# Estimates from a network trained on simulations for possibly hypothetical materials (not simulated directly)

We ran ML-HSE06 on CrB5MoH8O9 (space group P1) and found that its estimated band-gap energy is 3.25 eV.

We ran ML-HSE06 on SrZnCo4O8 (space group No. 193) and found that its estimated band-gap energy is 3.86 eV.

When BaCa3Hf2Sn2S12 (space group R3) is calculated with ML-HSE06, the estimated band-gap energy is 2.12 eV.

We ran ML-HSE06 on K3Th2CuC2O9 (space group No. 25) and found that its estimated band-gap energy is 3.27 eV.

When K3LiRhO4 (space group No. 15) is calculated with ML-HSE06, the estimated band-gap energy is 2.52 eV.

We ran ML-HSE06 on Tl9In4SnCl7F18 (space group P1) and found that its estimated band-gap energy is 4.27 eV.

We ran ML-HSE06 on Mn3SiSe5 (space group P21/c) and found that its estimated band-gap energy is 2.20 eV.

When CsRbMgSiTe4 (space group No. 5) is calculated with ML-DD-r2SCANH with spin-orbit coupling, the estimated band-gap energy is 2.96 eV.

When Ge13Se10S3 (space group No. 146) is calculated with ML-HSE06, the estimated band-gap energy is 1.40 eV.

We ran ML-HSE06 on CrSi31O64 (space group No. 5) and found that its estimated band-gap energy is 3.99 eV.

We ran ML-HSE06+D3 on MgCdZn(SH)S2Br (space group No. 11) and found that its estimated band-gap energy is 3.29 eV.

When Ba21Fe8Pb3S40 (space group No. 72) is calculated with ML-HSE06, the estimated band-gap energy is 1.01 eV.

We ran ML-HSE06 on YAgSe2 (space group No. 156) and found that its estimated band-gap energy is 2.44 eV.

When ZnRh2SiS6 (space group No. 92) is calculated with ML-HSE06, the estimated band-gap energy is 2.04 eV.

When K2BeSnTe4 (space group C2/c) is calculated with ML-HSE06, the estimated band-gap energy is 1.15 eV.

We ran ML-HSE06 on Ca2Cr2Tc2O13 (space group No. 8) and found that its estimated band-gap energy is 2.26 eV.

We ran ML-HSE06 on MgAl2Te4 (space group No. 164) and found that its estimated band-gap energy is 1.42 eV.

When Rh2YS3 (space group No. 11) is calculated with ML-HSE06, the estimated band-gap energy is 0.00 eV.

When LiSbTeO6 (space group No. 163) is calculated with ML-HSE06, the estimated band-gap energy is 4.34 eV.

We ran ML-HSE06 on TbLu2Si3N3O6 (space group R3m) (remark: 4f levels left out) and found that its estimated band-gap energy is 4.44 eV.

We ran ML-HSE06 on C30H36Br2P2O4 (space group P222) and found that its estimated band-gap energy is 4.74 eV.

When CsNb12C6O6 (space group No. 162) is calculated with ML-HSE06, the estimated band-gap energy is 0.00 eV.

When BaMnCoF7 (space group No. 14) is calculated with ML-HSE06, the estimated band-gap energy is 2.58 eV.

We ran ML-HSE06 on CaHAsO3·6H2O (space group R3) and found that its estimated band-gap energy is 6.69 eV.

We ran ML-HSE06 on magnesium metavanadate (space group No. 12) and found that its estimated band-gap energy is 4.17 eV.

We ran ML-GW (G0W0 from r2SCAN) on C17H9F4N (space group No. 71) and found that its estimated band-gap energy is 4.74 eV.

When C11H15BrB4O2 (space group P-1) is calculated with ML-HSE06, the estimated band-gap energy is 4.62 eV.

We ran ML-HSE06 on Sr7Ta5Ni14B14C10 (space group No. 187) and found that its estimated band-gap energy is 0.00 eV.

We ran ML-HSE06 on Mg24Zn7MoTe32 (space group No. 111) and found that its estimated band-gap energy is 1.29 eV.

We ran ML-HSE06 on Ho8Fe3Ru6Se8 (space group No. 12) (remark: 4f levels left out) and found that its estimated band-gap energy is 0.00 eV.

When Li4HgP2 (space group R-3m) is calculated with ML-HSE06, the estimated band-gap energy is 1.55 eV.

We ran ML-HSE06 on Zr13Te24 (space group P-1) and found that its estimated band-gap energy is 0.00 eV.